Update: Eu₄Yb₆O₁₅ ML-estimated shear modulus is 83 GPa. Update: Cd₂Cr₂Na₂AsF₁₇ ML-estimated volume per atom V₀ is 13.79 Å³.